Machine-learning estimates, not calculations

Crystal & Space group & Case & Theory & Result \\
\hline
monoclinic HfO2 & P21/c & Cu on Hf's site next to K on Hf's site & ML-estimated HSE06 hybrid DFT & binding energy (positive if they attract) (Cu_Hf(-3) + K_Hf(-3) → Cu_Hf–K_Hf(-6)) -1.09 eV \\
zinc-blende carborundum & - & beryllium on the silicon site complexed with chlorine on the silicon site (Be_Si–Cl_Si) & ML-HSE06 hybrid DFT & binding energy (positive if they attract) (Fermi level at mid-gap) 2.52 eV \\